Calculated results with some random noise added

[approximate HSE06] ferroelectric orthorhombic hafnia, silicon-tantalum pair (SiHf–TaHf) (remark: the host may rearrange around Si_Hf–Ta_Hf(+3)): (3+/2+) defect level above the top of the valence band = -0.06 eV